compound & space group & system & method & remark & result \\
\hline
TeO2(100) covered by Sb(0001) & - & - & ML-r2SCAN+rVV10 & this method failed a lab check & ideal work of separation 0.21 J/m² \\
ScRe2 & P63/mmc & - & ML-r2SCAN meta-GGA & - & predicted bandgap energy 0.00 eV \\
Co2Si-type Ni2Ge(100) on top of monoclinic MgWO4(010) & - & - & ML-r2SCAN+rVV10 with HSE06 band edges & this method failed a lab check & ΦBn 0.70 eV \\
C2 Hf3 Sc1 Se2 & No. 156 & (10-10) surface plane & ML-r2SCAN meta-GGA & - & surface energy 1.55 J/m² \\
La1 O6 Sr2 Ta1 & No. 14 & - & ML-r2SCAN meta-GGA & - & ε_inf 4.11 \\
monoclinic GdNbO4(110)/cubic PbS(100) interface, lattice match 2 & - & - & ML-r2SCAN+rVV10 with HSE06 band edges & 4f levels left out & barrier height for holes going from GdNbO4 to PbS -2.72 eV \\
Sc6V6Pd4Au3C10 & P63mc & - & ML-r2SCAN meta-GGA & - & plasma frequency ωp 2.01 eV \\
GaAs0.375Sb0.625/In0.375Ga0.625P on InP(110) & - & - & ML-HSE06 + spin-orbit coupling & this method failed a lab check & barrier height for electrons going from GaAs0.375Sb0.625 to In0.375Ga0.625P -0.26 eV \\